crystal; symmetry; theory; remark; result
Na2MnF6; Fm-3m; ML-r²SCAN+U; -; electron effective mass m* 3.1 m_0
amorphous SiO2/HfO2 with an oxide layer of 75% Sc and 25% Lu; -; ML-r²SCAN; "a learned potential made the glass; this method failed a lab check; the HfO2 is largely crystalline"; ΔVt -0.145 V
LaGaO3/PbHfO3 on SrTiO3(001); -; an ML model of a dielectric-dependent hybrid + SOC; this method failed a lab check; valence band lineup (first layer measured from the second layer) -0.91 eV
Ag₂Si₈Zn; C2/m, no. 12; ML-r²SCAN; -; ω_p 2.19 eV